Estimates, from a fitted model

Table. ML-estimated band-gap energy [eV].
Ag2CoGeS4 = 1.93
Sn0.99Ba0.01S = 1.13
tetragonal In5NaBa4Se12 (No. 114) = 2.20
tetragonal MnGe2Cu2S6O (No. 113) = 2.17
TiGeSe4 = 0.81
Li0.5GePb1.75S3.8Se0.2 = 1.95
Pr2MoN4 = 1.82
rhombohedral MoS1.84Se0.16 (No. 160) = 1.79
Al2Sr10Se3O22 = 4.05
Li7Nb0.6P0.4N4 = 3.28
Mn2.89Sn0.11O4 = 2.11
Bi2Br4O13 = 3.87
Ta4AlSe8 = 0.19
Mo4Au3O16F = 2.27
AlSr2NbN4 = 2.82
Br2CHg2N2 = 3.19
Y0.9Ho0.1Cl3 = 6.26
ZrTl2PbS3.3O0.7 = 1.69
GaAs0.06P0.94 = 2.18
Al2Ge0.9Ti0.1O5 = 5.77
SrSc2(SeO3)4 (P-1) = 4.81
Al0.35Ga1.65O3 = 5.19
Zn0.08Ca2.92Bi2Si3O12 = 3.93
SrIn1.7Ga0.3Se4 = 2.36
Ta3F8 = 1.56
SrY2Se4 = 2.38
WSe0.3S1.7 = 1.99
BaMg0.03Zn1.97As2 = 0.32
Cd0.3Mg0.7Fe2O4 = 1.90
In0.24Ga0.76As = 1.10
AgAlCd2S4 = 2.56
Te1.14Bi2S1.86 = 0.28